Output of a DFT surrogate for real and hypothetical materials

* largely disordered ReTl/amorphous HfO$_2$ interface: ML-DFT (r2SCAN) (remark: a learned potential made the glass; this method failed a lab check) effective work function 4.07 eV
* non-crystalline silicon yttrium magnesium oxynitride (Y/(Si+Y+Mg) = 0.35, Mg/(Si+Y+Mg) = 0.12, N/(N+O) = 0.3): ML-DFT (r2SCAN) (remark: a learned potential made the glass) formation energy -2.65 eV/atom
* Hf$_3$Al$_3$C$_5$ (0001) [P6$_3$/mmc] on top of Ga$_2$O$_3$ (01$\bar{1}$2) [R$\bar{3}$c]: ML-r²SCAN+rVV10 with HSE06 band edges (remark: this method failed a lab check) electron barrier 0.43 eV
* Mn$_2$TcC (P6$_3$/mmc, #194): ML-DFT (r2SCAN) resistivity at 300 K 60 μΩ cm
* 1L SnS$_2$ on a Ti$_2$CCl$_2$ electrode: ML-r²SCAN+rVV10 with HSE06 band edges (remark: this method failed a lab check) electron barrier 0.25 eV
* non-crystalline Se$_{0.38}$S$_{0.24}$Si$_{0.2}$As$_{0.18}$: ML-r²SCAN+D3 (remark: a learned potential made the glass) estimated gap without tail states 2.21 eV
* AuCd$_2$LiS$_4$ (P$\bar{1}$, #2): ML-optB86b-vdW estimated band gap 0.52 eV
* Mo$_2$InCsO$_8$ (P$\bar{1}$, #2): ML-DFT (r2SCAN) hole mass 11.0 m_e
* U$_3$K$_2$Te$_4$O$_{18}$ (P$\bar{1}$, #2): ML-r²SCAN and HSE06 static permittivity 14.7
* ZnSnP$_2$ (110) [I$\bar{4}$2d] grown on Cu$_2$CdSiS$_4$ (110) [Pmn2$_1$]: ML-r²SCAN+rVV10 with HSE06 band edges valence offset (film less substrate) 0.31 eV
* Ca3Be4Zn2Sn3O15 (P4mm): ML-r²SCAN, quasi-harmonic to first order mean linear thermal expansion at 300 K by r2SCAN 7.0 10⁻⁶/K
* Hg8H24Cu5N34 (P-1): ML-r²SCAN+rVV10 energy of formation 0.12 eV per atom
* crystalline TaMoN$_2$/amorphous ZrO$_2$ interface: ML-DFT (r2SCAN) (remark: a learned potential made the glass) unrelaxed work of separation 2.36 J/m²
* Al$_{0.5625}$Ga$_{0.4375}$As$_{0.5625}$P$_{0.4375}$/Al$_x$Ga$_{1-x}$As (x = 0.5) heterojunction, (001) orientation, at the in-plane lattice constant of GaSb: ML-HSE06 + spin-orbit coupling (remark: this method failed a lab check) hole barrier from the first layer into the second -0.09 eV
* Bi$_2$Sr$_4$O (I4/mmm, #139), $\mathrm{O_{i}}$ center, in the growth that favours it most: ML-r²SCAN+rVV10 with HSE06 band edges (remark: further charges may be stable) formation energy with Fermi level in mid gap 1.33 eV
* Ca$_2$As$_3$ (P2/c, #13): ML-DFT (r2SCAN) estimated band gap 0.17 eV
* stack of two Hf$_5$P$_2$Te$_4$ monolayers: ML-r²SCAN+rVV10 (remark: this method failed a lab check) work of separation 0.379 J/m²
* TaB in contact with Ge (110): ML-r²SCAN with HSE06 band edges (remark: this method failed a lab check) electron barrier 0.49 eV
* La7Sm3Al2Cu6 (Pmm2): ML-DFT (r2SCAN) plasma frequency 2.20 eV
* GeSe (Cmc21), (010) surface, from the bulk band edges: ML-hybrid DFT (HSE06) ionization potential 4.93 eV
* PtMgSm$_2$O$_6$(011) slab (P2$_1$/c, #14): an ML model of the study of adsorption in HSE06+D4 (starting from r²SCAN's structures) adsorption energy of H by HSE06+D4 -0.69 eV
* Cs2GeS3 (C2/m): ML-r²SCAN+rVV10, quasi-harmonic to first order mean linear thermal expansion at 300 K by r2SCAN 28.6 10⁻⁶/K
* Au$_5$Mo$_3$NiCo$_2$Mg (R$\bar{3}$m, #166): ML-DFT (r2SCAN) estimated band gap 0.00 eV
* Cu$_3$Te$_2$O$_6$F$_2$ (C2/m, #12): ML-r²SCAN+rVV10 and HSE06 static permittivity 9.8
* LaScO$_3$/Ba$_{0.5}$Sr$_{0.5}$Hf$_{0.75}$Sn$_{0.25}$O$_3$ heterojunction, (001) orientation, at the in-plane lattice constant of LaInO$_3$: an ML model of a dielectric-dependent hybrid + spin-orbit coupling (remark: this method failed a lab check) hole barrier from the first layer into the second 0.54 eV
* RuV$_{15}$ (Pm$\bar{3}$m, #221): ML-DFT (r2SCAN) bulk modulus 187 GPa
* FeBr2Cl2F11 (C2): ML-r²SCAN+rVV10 mean electron mass 14.9 electron masses
* CsKPdN2 (P41212), temperature: 300: ML-DFT (r2SCAN) mean lattice thermal conductivity with one isotope of each element at 300 K by the Boltzmann equation in r2SCAN 1.49 W/(m K)
* 1L PtTe$_2$ on a RuAl (110) electrode: ML-r²SCAN+rVV10 with HSE06 band edges (remark: this method failed a lab check) electron barrier 0.96 eV
* amorphous P4Se81Te15: ML-DFT (r2SCAN) (remark: a learned potential made the glass) static dielectric constant 12.6
* BaBi2 (I41/amd): ML-r²SCAN+rVV10 shear modulus 15.5 GPa
* Ga$_2$CdO$_4$(100) slab (Fd$\bar{3}$m, #227): ML-r²SCAN+U ionization potential 6.14 eV